Surrogate-model predictions

## alpha-quartz SiO2 (P3221), Te on O's site next to Zn on Si's site
ML-HSE06 results
binding energy of the pair in charge state +1: 5.32 eV

## monoclinic HfO2, Li on the Hf site next to Sn at a Hf site
surrogate HSE06 results
energy gain upon Li_Hf(-3) + Sn_Hf(-2) → Li_Hf–Sn_Hf(-5): -0.83 eV